Calculated results with some random noise added

compound	symmetry	system	theory	ε(+1/0) above the valence band maximum [eV]
monoclinic HfO2	P21/c	Lu occupying one Hf site directly beside an interstitial Li atom	approximate HSE06	0.48